# A fitted model's guesses for materials that may not exist (not simulated directly)

Cr<sub>9</sub>Sc<sub>2</sub>P<sub>8</sub> (Immm, orthorhombic) was studied in ML-DFT-r2SCAN, where its predicted E<sub>gap</sub> equals 0.00 eV.
the ordered ZnGeSb<sub>0.5</sub>P<sub>1.5</sub>(2 1 0) surface (C2, monoclinic) was studied in ML-DFT-r2SCAN, where its surface energy per unit area equals 0.77 J/m2.
Within ML-r2SCAN+rVV10, a film of TiAl<sub>3</sub>(112) (I4/mmm) on CsH(100) (Fm-3m) (remark: this method failed a lab check) is found to have a W<sub>sep</sub> of 0.61 J/m2.
Ni<sub>8</sub>Cu<sub>3</sub>Sc<sub>4</sub>Sn<sub>2</sub>Ge<sub>2</sub> (P2<sub>1</sub>/c, monoclinic) was studied in ML-DFT-r2SCAN, where its shear modulus G equals 55 GPa.
Sc3Au on amorphous Al2O3 with 2 O/nm² between them was studied in ML-DFT-r2SCAN (remark: a learned potential made the glass; this method failed a lab check), where its effective gate work function φ<sub>m</sub>,eff equals 3.45 eV.
LaScO3/NaTaO3 on KNbO3(001) was studied in an ML model of a dielectric-dependent hybrid + spin-orbit coupling (remark: this method failed a lab check), where its CBO (second layer relative to the first layer) equals -2.25 eV.
The (0001) surface of Ti2Pt2C (R-3m) was studied in ML-DFT-r2SCAN, where its work function Φ equals 4.32 eV.
Within ML-DFT-r2SCAN, the NiScON(1 1 0) surface (P4/mmm, tetragonal) (from the bulk band edges) is found to have an E<sub>vac</sub> − E<sub>VBM</sub> of 3.71 eV.
the lanthanum sesquioxide(1 1 0) surface (P-42<sub>1</sub>c, tetragonal) (from the bulk band edges) was studied in ML-DFT-HSE06, where its E<sub>vac</sub> − E<sub>VBM</sub> equals 5.22 eV.
Within ML-r2SCAN+rVV10, STeF4 (I4) is found to have an incompressibility of 14.4 GPa.
the YIn<sub>3</sub>/GaAs(110) interface was studied in ML-r2SCAN with HSE06 band edges (remark: this method failed a lab check), where its Schottky barrier height for electrons equals 0.53 eV.
Within ML-DFT-r2SCAN, the (211) surface of BaBiAlS4 (I-42d) is found to have a surface energy per unit area of 0.39 J/m2.